Estimates for ideal, clean interfaces

Calculations on I4/mmm In(101) on F-43m BAs(111)B with ML-r²SCAN+rVV10 (remark: this method failed a lab check: work of separation) yield a work of separation of 1.51 J/m².

Calculations on the HoRh (111) (Pm-3m)/Ta4N5 (100) (I4/m) interface with ML-r²SCAN+rVV10 yield a work of separation of 3.23 J/m².

With ML-r²SCAN+rVV10, we obtain for the molybdenum phosphide (10-10) (P-6m2)/YCuO2 (10-10) (P63/mmc) interface (remark: this method failed a lab check: work of separation) a work of separation of 0.93 J/m².

Calculations on the zirconium carbide (100) (Fm-3m)/molybdenum phosphide (0001) (P-6m2) interface with ML-r²SCAN+rVV10 yield a work of separation of 4.03 J/m².

With ML-r²SCAN+rVV10, we obtain for the chromium tetraboride (100) (Pnnm)/barium tungstate (101) (I41/a) interface (remark: this method failed a lab check: work of separation) a work of separation of 1.64 J/m².

With ML-r²SCAN+rVV10, we obtain for Fm-3m ScSe(100) on Fm-3m HgF2(110) (remark: this method failed a lab check: work of separation) a work of separation of 4.31 J/m².

With ML-r²SCAN+rVV10, we obtain for the ZrW2 (100) (Fd-3m)/potassium oxide (111) (Fm-3m) interface (remark: this method failed a lab check: work of separation) a work of separation of 1.49 J/m².

With ML-r²SCAN+rVV10, we obtain for the tantalum carbide (100) (Fm-3m)/barium hydride iodide (001) (P4/nmm) interface (remark: this method failed a lab check: work of separation) a work of separation of 0.38 J/m².

With ML-r²SCAN+rVV10, we obtain for an Al3Sc (111) coating on layered boron nitride-structured boron nitride (0001) (remark: this method failed its lab check) a work of separation of 0.33 J/m².

Calculations on a cerium (001) coating on 4H-structured silicon carbide (10−10) with ML-r²SCAN+rVV10 (remark: this method failed its lab check) yield a work of separation of 3.54 J/m².

Calculations on I4/mmm TiAl3(001) on I4/m Zr5Te4(100) with ML-r²SCAN+rVV10 yield a work of separation of 1.26 J/m².

With ML-r²SCAN+rVV10, we obtain for a lead (111) coating on Ti-terminated Ti2GaC (0001) (remark: this method has passed no lab check, and failed one on pairs that react) a work of separation of 2.79 J/m².